Machine-learning estimates, not calculations

MgB7 (010)/SrF2 (110) by ML-estimated r²SCAN+rVV10 => work of separation 1.72 J/m²
HfMo2 (111)/CeO2 (110) by ML-estimated r²SCAN+rVV10 (remark: this method failed a lab check: work of separation) => work of separation 2.6 J/m²